Surrogate-model predictions

Crystal	Theory	Remark	Result
Fm-3m ErSb(100) on Pm-3m AuZn(110)	ML-r²SCAN+rVV10	-	interface separation energy 1.44 J m-2
Ba₂CaWO₆ (001)/CuRhO₂ (01-12)	ML-r²SCAN+rVV10	-	interface separation energy 1.88 J m-2
LaRu₂ (111)/WSi₂ (001)	ML-r²SCAN+rVV10	-	interface separation energy 3.41 J m-2
P4/mmm CuAu(101) on Pm-3m HoHg(100)	ML-r²SCAN+rVV10	-	interface separation energy 3.01 J m-2
Ru₅Si₃ (010)/TmIn₃ (111)	ML-r²SCAN+rVV10	-	interface separation energy 2.83 J m-2
K₃AuO (110)/Ag₂BaSnSe₄ (001)	ML-r²SCAN+rVV10	-	interface separation energy 0.37 J m-2
TaC (100)/InSb (111)A	ML-r²SCAN+rVV10	this method failed a lab check: work of separation	interface separation energy 0.84 J m-2
P-62m TaN(10-11) on Pnma NiGe(001)	ML-r²SCAN+rVV10	-	interface separation energy 2.51 J m-2
CuAu₃ (100)/orthorhombic SrZrO₃ (010)	ML-r²SCAN+rVV10	this method failed a lab check: work of separation	interface separation energy 1.42 J m-2
PbTe (110)/Li₂AgSb (110)	ML-r²SCAN+rVV10	-	interface separation energy 0.98 J m-2
ThRh₃ (100)/RbI (110)	ML-r²SCAN+rVV10	this method failed a lab check: work of separation	interface separation energy 0.91 J m-2
Bi₂Al₄O₉ (010)/InF₃ (01-12)	ML-r²SCAN+rVV10	-	interface separation energy 0.25 J m-2
MgAg (100)/tetragonal ZrO₂ (001)	ML-r²SCAN+rVV10	this method failed a lab check: work of separation	interface separation energy 1.31 J m-2
Ti₂GaC (0001)/RuAl (110)	ML-r²SCAN+rVV10	-	interface separation energy 5.19 J m-2
CuInSe₂ (110)/BiOI (001)	ML-r²SCAN+rVV10	-	interface separation energy 0.23 J m-2
Cu (111)/SrMoO₃ (110) (cubic perovskite type)	ML-r²SCAN+rVV10	this method has passed no lab check, and failed one on pairs that react	work of interfacial separation per unit area 1.4 J m-2
Cr (100)/As₂Se₃ (010)	ML-r²SCAN+rVV10	this method failed a lab check: work of separation	interface separation energy 2.56 J m-2
Ir (110)/Nb₅Te₄ (110)	ML-r²SCAN+rVV10	-	interface separation energy 2.86 J m-2
Ni₃Sn₄ (20-1)/hexagonal Co (0001)	ML-r²SCAN+rVV10	-	interface separation energy 3.01 J m-2
NbPd₃ (101)/Cu₂GeTe₃ (010)	ML-r²SCAN+rVV10	-	interface separation energy 2.6 J m-2
NiTe₂ (0001)/YN (100)	ML-r²SCAN+rVV10	this method failed a lab check: work of separation	interface separation energy 0.79 J m-2
Cmcm ScGe(010) on Fm-3m GeTe(111)	ML-r²SCAN+rVV10	this method failed a lab check: work of separation	interface separation energy 1.1 J m-2
Si (110)/ScNiBi (110)	ML-r²SCAN+rVV10	-	interface separation energy 2.18 J m-2
Ir (100)/Rh (110)	ML-r²SCAN+rVV10	-	interface separation energy 5.55 J m-2